a crystalline PdC gate electrode on a-HfO2, with 2 interfacial O atoms per nm² was studied in ML-r²SCAN (remark: a learned potential made the glass), where its work of separation W_sep without relaxation equals 2.5 J/m^2.